All results below come from a machine-learned surrogate that estimates what the named method would give; none is a calculation or measurement. Some random noise has been added.

The entry for the Fe(110)/delafossite-type PdCoO2(01-12) interface with C at an areal density of 3.5 nm^-2 (remark: this method has passed no lab check, and failed one on pairs that react) records the ML-predicted r2SCAN+rVV10 relaxed work of adhesion as 2.58 J/m2.
For a layer of Sb(0001) on a substrate of Ni2Si(100) (Co2Si structure) with 10.1 atoms/nm² of Ti sandwiched between them (remark: this method has passed no lab check, and failed one on pairs that react), we find the ML-predicted r2SCAN+rVV10 relaxed film-substrate work of separation to be 2.41 J/m².
The ML-predicted r2SCAN result for the work of adhesion (energy per area to part the interface into relaxed surfaces, leaving the impurity where the energy is lower) of an overlayer of Ir(001) on RuB2(110) (ruthenium diboride structure) with O at 4.6 atoms per nm² at the buried interface (remark: not checked against measurements) is about 1.72 J/m².
Density functional theory with ML-predicted HSE06 puts the defect binding energy (pair and separate parts all uncharged, positive means bound) for a pair of adjacent defects in monoclinic HfO2 comprising one Fe atom in an interstitial position and the Ti_Hf substitutional defect at about 1.5 eV.
With exchange and correlation described by ML-predicted r2SCAN, the relaxed interfacial work of separation for a film of Ir(001) on LiF(110) (rock salt structure) with 1/4 ML of O at the interface (remark: not checked against measurements) is about 0.41 J/m2.
The ML-predicted HSE06 number for the defect-defect binding energy of the Te-on-O substitution as a nearest neighbour of a vacant O site in monoclinic HfO2 (remark: all defects neutral) is about 1.7 eV.
We consider Sn(100) on LaOBr(001) (matlockite structure) with a sheet density of 7.8e14 H atoms per cm² where the two meet (remark: not checked against measurements), for which the ML-predicted r2SCAN interfacial work of separation (both surfaces relaxed, impurity retained by the one that binds it more strongly) is about 0.2 J/m2.
